Approximate values from a learned model for possibly hypothetical materials (not simulated directly).

Within ML-r2SCAN+rVV10, the As₂AuLa(101) surface [P4/nmm, tetragonal] is found to have a vacuum work function of 4.4 eV.

ZnSiO₃(110) deposited on cubic ZnS(110), coincidence cell 2 was studied in ML-r2SCAN+rVV10 (remark: this method failed a lab check), where its ideal work of separation equals 0.7 J/m².

Within ML-r2SCAN+rVV10, double-layer CoMoSe₄ (remark: this method failed a lab check) is found to have a W_sep of 0.37 J/m².

Interstitial Ni in Cd3Se2Po [Cc] was studied in an ML model of the study of a defect (r2SCAN+rVV10, against HSE06's band edges) (remark: further charges may be stable), where its mid-gap defect formation energy in the most favourable chemical-potential limit equals 1.5 eV.

BrCl₃PtRb₂ [Amm2, orthorhombic] was studied in ML-r2SCAN+rVV10, where its electron effective mass m* equals 0.9 m_0.

the In₀.₁₂₅Al₀.₃₁₂₅Ga₀.₅₆₂₅P/Al₀.₈₁₂₅Ga₀.₁₈₇₅P heterojunction on a (110) GaP substrate was studied in ML-HSE06+SOC (remark: this method failed a lab check), where its electron barrier from In₀.₁₂₅Al₀.₃₁₂₅Ga₀.₅₆₂₅P into Al₀.₈₁₂₅Ga₀.₁₈₇₅P equals -0.2 eV.

Within ML-r2SCAN+rVV10, Cl₄K₂Sr [Pbam, orthorhombic] is found to have an estimated energy gap of 5.6 eV.

Within an ML model of a dielectric-dependent hybrid+SOC, Ba0.5Sr0.5HfO3/NaSbO3 on PbHf0.5Ge0.5O3(001) (remark: this method failed a lab check) is found to have a hole barrier from Ba₀.₅Sr₀.₅HfO₃ into NaSbO₃ of 0.2 eV.

non-crystalline 51.2SnO₂·16.5In₂O₃·26.8SiO₂·5.5Ga₂O₃ was studied in ML-r2SCAN+rVV10 (remark: a learned potential made the glass), where its elastic modulus equals 105 GPa.

Within ML-r2SCAN with HSE06 band edges, a V_{H} center in As₂CaF₁₃H [P2₁/c, monoclinic] (remark: further charges may be stable) is found to have a (1+/0) defect level above the top of the valence band of 1.2 eV.

Within ML-r2SCAN+rVV10 with HSE06 band edges, B₂O₃(01-11) on GaAs(111)A, coincidence cell 2 is found to have a hole barrier from B₂O₃ into GaAs of -5.1 eV.

Within ML-HSE06+SOC, Ge0.875Sn0.125/Si0.40625Ge0.59375 on Si0.25Ge0.75(110) (remark: this method failed a lab check) is found to have an electron barrier from Ge₀.₈₇₅Sn₀.₁₂₅ into Si₀.₄₀₆₂₅Ge₀.₅₉₃₇₅ of 0.2 eV.

Within ML-DFT (r2SCAN), Cr₂N₉Zr₉ [P-3, trigonal] is found to have a free-carrier plasma frequency of 2.4 eV.

Within ML-r2SCAN with HSE06's shift, amorphous Zn30Sc29Mo29Ta12 oxide (remark: a learned potential made the glass; this method failed a lab check) is found to have an estimated E_Tauc of 4.0 eV.

Within ML-hybrid DFT (HSE06), N on Se's site in NaMg2AlSe4 [I-42m] (remark: further charges may be stable) is found to have an acceptor ionization energy (0/1-) of 1.0 eV.

Within ML-r2SCAN+U, B₈CeFe₆GdO₂₄ [I-42d, tetragonal] is found to have a hole effective mass of 32 m_0.

Within an ML model of a dielectric-dependent hybrid+SOC, the K₀.₅Na₀.₅NbO₃/K₀.₅Ag₀.₅NbO₃ heterojunction on a (001) NdScO₃ substrate (remark: this method failed a lab check) is found to have a hole barrier from K₀.₅Na₀.₅NbO₃ into K₀.₅Ag₀.₅NbO₃ of -0.2 eV.

CuPd(110) in contact with Mg₂SiO₄(100) (olivine structure) was studied in ML-r2SCAN+rVV10 with HSE06 band edges, where its Ec − EF at the interface equals 3.8 eV.

the SrHfO₃/K₀.₅Na₀.₅TaO₃ heterojunction on a (001) PbTiO₃ substrate was studied in an ML model of a dielectric-dependent hybrid+SOC (remark: this method failed a lab check), where its electron barrier from SrHfO₃ into K₀.₅Na₀.₅TaO₃ equals -2.3 eV.

Within ML-DFT (r2SCAN), the (110) surface of Sr3LaZnTaO8 [C2/c] is found to have a surface energy γ of 1.0 J/m².

BMg₉N₉Tl₂ [P6₃/m, hexagonal] was studied in ML-DFT (r2SCAN), where its estimated energy gap equals 0.9 eV.

Within ML-r2SCAN+rVV10, amorphous Si70Al16In14 oxide (remark: a learned potential made the glass) is found to have a gravimetric density of 2.9 g/cc.

Within ML-r2SCAN+rVV10, Mo₅Si₃(100) deposited on Ru(10-10) (remark: this method failed a lab check) is found to have an ideal work of separation of 5.1 J/m².

Within ML-r2SCAN+U, MgCo2(AsO4)2F2 [P21] is found to have a modulus of rigidity of 54 GPa.